Crystal  Symmetry  Case  Method  Remark  Result
PuNaCsF6  #163  -  ML-r2SCAN+rVV10  -  hole effective mass 48 m_e
BaCaIn2F10  P63/m  -  ML-DFT (r2SCAN)  -  B0 71 GPa
amorphous Si51Ca31Y18 oxynitride with 47% N  -  -  ML-r2SCAN+rVV10  a learned potential made the glass  Young's modulus 113 GPa
glassy yttrium silicon oxide (Si/(Y+Si) = 0.23)  -  -  ML-r2SCAN with HSE06's shift  a learned potential made the glass; this method failed a lab check  estimated Eg (Tauc) 5.66 eV
RhTe2 on SiGe(001)  -  -  ML-r2SCAN with HSE06 band edges  this method failed a lab check  barrier height ΦBn 0.73 eV
Ra2KIO6  #225  -  ML-DFT (r2SCAN)  -  hole effective mass 3.9 m_e
glassy tungsten lead oxide (Pb/(W+Pb) = 0.12)  -  -  ML-DFT (r2SCAN)  a learned potential made the glass  static relative permittivity 12.5
P63/mmc Li3P(10-10) on P63mc InN(11-20)  -  -  ML-r2SCAN+rVV10 with HSE06 band edges  -  VBO (Li3P relative to InN) 0.82 eV
Co2Se3 (cobalt sesquiselenide)  #205  -  ML-DFT (r2SCAN)  without LO-TO splitting  highest optical phonon frequency at Γ 269 cm-1
melt-quenched amorphous Fe–Co–Y (81 at.% Fe, 12 at.% Co and 7 at.% Y)  -  -  ML-DFT (r2SCAN)  a learned potential made the glass; the modulus is about 15% above a fully relaxed glass's  Young's modulus 126 GPa
cubic RbF(100)/fluorite-type RaF2(110) stack  -  -  ML-r2SCAN+rVV10 with HSE06 band edges  -  VBO (RbF relative to RaF2) 0.28 eV
cubic zirconium vanadate  #205  zirconium–vanadium anti-site defect pair, charge: 0  ML-DFT (r2SCAN)  -  formation energy of a close antisite pair 2.76 eV
Ni3K6Sb2As4  #63  -  ML-DD-RSH-CAM with spin-orbit coupling  -  estimated bandgap 1.35 eV
Ga2ZnAuY  #119  -  ML-DFT (r2SCAN)  -  E_form -0.59 eV atom⁻¹
amorphous Ti0.8Sc0.2O1.9/GaN interface  -  -  ML-r2SCAN with hybrid band edges  a learned potential made the glass; this method failed a lab check  CBO (Ti0.8Sc0.2O1.9 relative to GaN) 0.74 eV
glassy WTaNbBOx (W:Ta:Nb:B = 45:27:21:7)  -  -  ML-r2SCAN with HSE06's shift  a learned potential made the glass; this method failed a lab check  estimated Eg (Tauc) 4.07 eV